# Output of a DFT surrogate (not calculations)

* AlZr3Ge2S3 (Pmmn): ML-r2SCAN meta-GGA bulk modulus 124 GPa
* Nb3Sn on a BeTe(110) substrate: ML-r2SCAN meta-GGA specific interface energy γ_i 0.86 J m-2
* Al0.875In0.125As/In0.3125Al0.25Ga0.4375As0.25P0.75 heterostructure grown on GaAs(001): ML-HSE06 + spin-orbit coupling (remark: this method failed a lab check) electron barrier from In0.125Al0.875As into In0.3125Al0.25Ga0.4375As0.25P0.75 0.14 eV
* AlSb0.625P0.375/Ga0.25In0.75As heterostructure grown on InP(001): ML-HSE06 + spin-orbit coupling (remark: this method failed a lab check) hole barrier from AlP0.375Sb0.625 into In0.75Ga0.25As -0.04 eV
* La6Cu2Ag (Immm): ML-r2SCAN meta-GGA E_f -0.10 eV atom⁻¹
* V2MoPd (P4/mmm): ML-r2SCAN meta-GGA Drude plasma frequency 4.03 eV
* CaBaPtGa (F-43m): ML-r2SCAN meta-GGA Drude plasma frequency 4.46 eV
* CsY2CuS4 (Cmcm): ML-HSE06 hybrid DFT estimated E_gap 1.92 eV
* amorphous P18In27Te55: ML-r2SCAN+rVV10 (remark: a learned potential made the glass) formation energy -0.15 eV atom⁻¹
* Cu4SiS4 (P2_1/c): ML-r2SCAN meta-GGA effective hole mass 1.36 m_0
* YIn3 on a ZnS(001) substrate: ML-r2SCAN meta-GGA specific interface energy γ_i -0.42 J m-2
* Y2Sc6Hf3S9 (Cm): ML-r2SCAN+rVV10 rigidity modulus 66 GPa
* CdSe (F-43m), vacancy-mediated selenium self-diffusion, ion charge: -2, path: the easiest: ML-r2SCAN on a learned potential's paths activation energy for migration 1.15 eV
* Hf12ZrN7 (R-3), V_Hf^0 center, μ_Hf at the Hf-rich limit: ML-r2SCAN meta-GGA formation enthalpy 2.88 eV
* a-Ge0.9Si0.1O2/4H-SiC stack: ML-r2SCAN with hybrid band edges (remark: a learned potential made the glass; this method failed a lab check) ΔE_c (Ge0.9Si0.1O2 relative to 4H-SiC) 0.28 eV
* Ti5N6 (Cmcm): ML-HSE06 hybrid DFT estimated E_gap 0.00 eV